The standard ML-estimated C12 of Mg0.7Nb0.3PbO3 is 87 GPa.
The standard ML-estimated C12 of WSbO4 is 35.5 GPa.